Estimated by a model fitted to DFT

surrogate HSE06 run on monoclinic HfO2, Li_i-Mn_i complex (remark: shallow levels aren't counted) finished: ε(-1/-2) referenced to the valence band edge = 5.61 eV
estimated HSE06 run on monoclinic ZrO2 [P21/c], Ba-on-Zr substitution immediately neighbouring substitutional Ge on the Zr site (remark: shallow levels aren't counted) finished: energy of the +1/0 transition above the valence band top = 0.65 eV
estimated HSE06 run on 4H-SiC [P63mc], Au at a Si site next to a B_Si substitution (remark: shallow levels aren't counted) finished: transition level above valence band (0/-1) = 0.7 eV
ML-estimated HSE06 run on α-Al2O3, Re at a site normally held by Al immediately neighbouring Hf at a site normally held by Al (remark: shallow levels aren't counted) finished: transition level above valence band (+5/+4) = 0.22 eV